The (001) surface of Sr6LiCuGe6 (C2/m) was studied in ML-r²SCAN, where its work function equals 2.7 eV. AgSbSe2 (C2/c) was studied in ML-r²SCAN, where its hole mass equals 0.6 m_e.